At the ML-r2SCAN level, ScB2 on a Ge(110) substrate shows an interface energy E_int of 1.06 J/m².